Surrogate-model predictions

[ML-r²SCAN+rVV10] Gd2BiO2(001) [I4/mmm]/ZrAl3(001) [I4/mmm] stack: work of separation (WoS) = 2.6 J/m^2